Machine-learning estimates, not calculations

Within ML-estimated HSE06, a complex of Mo incorporated on the Zr sublattice and the O vacancy in baddeleyite (zirconium oxide) (remark: shallow levels aren't counted) is found to have a transition level above valence band (-1/-2) of 4.78 eV.